# Estimates from a network trained on simulations

formula & space group & case & functional & remark & result \\
\hline
amorphous Zr$_{0.76}$Si$_{0.24}$O$_{1.63}$N$_{0.24}$ & - & - & ML-r2SCAN+rVV10 & a learned potential made the glass & ΔE$_{f}$ -3.20 eV per atom \\
La5Se4 & I4/m & (110) surface & an ML model of the study of adsorption in HSE06 (starting from r2SCAN+rVV10's structures) & - & hybrid-DFT (HSE06) adsorption energy for *S -3.13 eV \\
Co$_{3}$Ti$_{2}$Ga$_{3}$ & P6$_{3}$/mcm & neutral V$_\text{Ga}$ center, gallium chemical potential at its upper limit & ML-r²SCAN & - & formation enthalpy 1.80 eV \\
SCaB$_{4}$ & P4/mmm & - & ML-r²SCAN & - & estimated bandgap energy 0.00 eV \\
amorphous Ge$_{75}$Si$_{25}$ & - & - & ML-r2SCAN+rVV10 & a learned potential made the glass & tensile modulus 88 GPa \\
Ti$_{4}$GeIr$_{6}$Ru$_{3}$ & I4/mmm & - & ML-r²SCAN & - & intraband plasma frequency 3.22 eV \\
ordered Rb0.5Li0.5AsO3 & Cm & - & ML-DD-r2SCANH & - & estimated bandgap energy 7.78 eV \\
amorphous HfO$_{2}$-B$_{2}$O$_{3}$-TiO$_{2}$ (molar ratio 92.8:3.1:4.1) & - & - & ML-r2SCAN+rVV10 & a learned potential made the glass & ΔE$_{f}$ -3.65 eV per atom \\
Ra4CaF10 & I4/m & - & ML-r²SCAN & - & estimated bandgap energy 6.85 eV \\
Mg2VN3 & Cmc21 & C on N's site & ML-r2SCAN with HSE06 band edges & further charges may be stable & charge-state transition level (0/-) referenced to the VBM 1.37 eV \\
Ga4AlN5 & I-4m2 & Mg on Ga's site & ML-HSE06 & further charges may be stable & charge-state transition level (0/-) referenced to the VBM 0.35 eV \\
Mg$_{8}$PtSi$_{2}$O$_{14}$ & C2 & (1 0 0) surface, from the bulk band edges & ML-HSE06 & - & E$_{vac}$ − E$_{VBM}$ 6.39 eV \\